Within ML-hybrid DFT (HSE06), a (001)-oriented surface of monoclinic ScWN3 (No. 11) (from the bulk band edges) is found to have an electron affinity of 4.21 eV.

Within ML-DFT (r2SCAN), a (10-1)-oriented surface of monoclinic Tb(SO4)Cl (No. 14) (from the bulk band edges) (remark: 4f levels left out) is found to have an electron affinity of 2.88 eV.